| Crystal | Space group | Functional | Remark | Result |
|---|---|---|---|---|
| Ba4Mg8Ag2Pd3Rh3 | P-1, triclinic | ML-DFT (r2SCAN) | - | R(650 nm) 56.5 % |
| Mn5CdSb3 | P4/nmm, tetragonal | ML-DFT (r2SCAN) | - | speed of longitudinal sound waves 3.59 km s⁻¹ |
| a-Si-B-Ge-O (cation ratio Si:B:Ge = 73:18:9) | - | ML-r2SCAN+rVV10 | a learned potential made the glass | average distance between bonded atoms 1.593 Å |
| Sc2Zr3Co2 | C2/m, monoclinic | ML-DFT (r2SCAN) | - | elastic tensor component C33 138 GPa |